BaRhPSn<sub>2</sub> [I-4m2, No. 119] was studied in ML-DFT (r2SCAN), where its ρ<sub>0</sub> × λ equals 21.9 ×10⁻¹⁶ Ω m².
HoLu<sub>2</sub>GeC [Pmn2<sub>1</sub>, No. 31] was studied in ML-DFT (r2SCAN), where its spectral width of the hyperbolic regime equals 0.000 eV.